Estimates, from a fitted model

Panel (b): platinum(IV) bromide (PtBr₄), room-temperature ML-estimated ionization energy IE 7.1 eV.